# ML estimates

amorphous In₂O₃–ZnO–WO₃ (63.9 mol% In₂O₃, 19.7 mol% ZnO, 16.4 mol% WO₃); ML-r²SCAN with HSE06's shift (remark: a learned potential made the glass; this method failed a lab check); estimated optical band gap (Tauc): 2.69 eV